Properties predicted by machine learning

compound & method & remark & work of separation [J/m²] \\
\hline
monoclinic As$_{2}$Te$_{3}$(201) covered by monoclinic Ga$_{2}$O$_{3}$(100) & ML-r2SCAN+rVV10 & this method failed a lab check & 0.30 \\